ML estimates for materials that may not exist (not simulated directly):

## C(SeO3)2 (P21/c), Tl(i)
ML-r2SCAN with HSE06 band edges results
remark: further charges may be stable
transition level ε(+/0) measured down from the CBM: 1.91 eV

## Sr3LiUS6 (01-12) surface (R-3c)
ML-r2SCAN+rVV10 results
predicted surface gap: 1.37 eV